Throughout this document, values are a machine-learned model's estimates of what the named functional would produce, not calculations or measurements. Some random noise has been added.

Our estimated r2SCAN meta-GGA estimate of the work of separation for Au (001) on Pd2Si (11-21) with nitrogen at an areal density of 11.3 nm^-2 trapped beneath the film (remark: not checked against measurements) is about 0.11 J m⁻².
With the estimated r2SCAN meta-GGA functional, the relaxed separation work for Na (110) on TiO2-terminated SrTiO3 (001) with an amount of hydrogen equivalent to 0.56 ML trapped beneath the film (remark: not checked against measurements) works out to 1.7 J m⁻².
Property: relaxed film-substrate work of separation; system: the Zr (0001)/Ti-terminated TiB2 (0001) boundary decorated with titanium at a dose of 1.3e15 cm^-2 (remark: not checked against measurements); estimated r2SCAN meta-GGA value: about 3.61 J m⁻².
The entry for the TiAl (101)-on-Ti-terminated Ti5Si3 (10-11) interface carrying fluorine at 3/4 monolayer coverage (remark: this method has passed no lab check, and failed one on pairs that react) records the estimated r2SCAN+rVV10 relaxed work of adhesion as about 1.25 J m⁻².
For an interface holding 13.5 atoms of boron per square nanometre between Cu (111) and Ta-terminated tungsten carbide-structured TaN (0001) (remark: this method has passed no lab check, and failed one on pairs that react), the relaxed work of separation (impurity left on the energetically preferred surface) at the estimated r2SCAN+rVV10 level of theory is 3.1 J m⁻².
With estimated r2SCAN meta-GGA, the relaxed work of adhesion for YSi (010) covered first with 12.2 oxygen atoms per square nanometre and then with Mg (0001) (remark: not checked against measurements) is 1.5 J m⁻².
Checked the estimated r2SCAN+rVV10 work of adhesion (energy per area to part the interface into relaxed surfaces, leaving the impurity where the energy is lower) for Ga (010) on Sr-terminated SrVO3 (001) with 9.6e14 atoms/cm² of carbon where the two meet (remark: this method has passed no lab check, and failed one on pairs that react) and got 0.8 J m⁻².
Next is the Nb (110)/HfSi2 (111) boundary decorated with 3.5 fluorine atoms per square nanometre (remark: this method has passed no lab check, and failed one on pairs that react), where estimated r2SCAN+rVV10 puts the interfacial work of separation (both surfaces relaxed, impurity retained by the one that binds it more strongly) at 2.85 J m⁻².
At the estimated r2SCAN+rVV10 level, the work of separation (relaxed separated slabs minus the joined interface, per unit area, with the impurity on its preferred side) for CuZn (110) bonded to TaSi2 (11-21) with magnesium at a coverage of 0.40 ML in between (remark: this method has passed no lab check, and failed one on pairs that react) is about 2.2 J m⁻².
Turning to the V (110)/YOF (0001) stack with a sheet density of 1.0e15 carbon atoms per cm² between the layers (remark: this method failed a lab check: a work of adhesion's change between two substrates), the estimated r2SCAN+rVV10 relaxed separation work amounts to 0.6 J m⁻².
Applied to MoB (112) coated with CuAu (101), with 2.6e14 manganese atoms per square centimetre at the boundary (remark: this method has passed no lab check, and failed one on pairs that react), estimated r2SCAN+rVV10 gives the impurity-modified work of separation as 3.1 J m⁻².
Using estimated r2SCAN meta-GGA, we find that the relaxed separation energy per unit area for the Mo (110)/TaN-terminated Ta2N (11-21) boundary decorated with boron at an areal density of 10.8 nm^-2 (remark: not checked against measurements) is 4.7 J m⁻².
For Al3Sc (111) in contact with WSi-terminated W5Si3 (110) across an interface containing 7.5e14 boron atoms per square centimetre (remark: this method has passed no lab check, and failed one on pairs that react), estimated r2SCAN+rVV10 gives the work of separation (relaxed, with the impurity staying on whichever surface gives the lower energy) as about 3.5 J m⁻².
The estimated r2SCAN+rVV10 result for the relaxed work of adhesion of Co (0001) on YOF (0001) with 6.7 atoms of fluorine per square nanometre between them (remark: this method failed a lab check: a work of adhesion's change between two substrates) is about 0.4 J m⁻².
The work of separation obtained with estimated r2SCAN+rVV10 for Al-terminated LiAlO2 (101) covered first with 13.2 atoms of carbon per square nanometre and then with Pd (111) (remark: this method failed a lab check: a work of adhesion's change between two substrates) is about 0.71 J m⁻².
The estimated r2SCAN+rVV10 separation energy per unit area (after relaxation, impurity kept on the side that minimizes the energy) for Ta (110) on BaO-terminated BaTiO3 (001) with 8.4e14 sulfur atoms per square centimetre trapped beneath the film (remark: this method failed a lab check: a work of adhesion's change between two substrates) is 0.92 J m⁻².
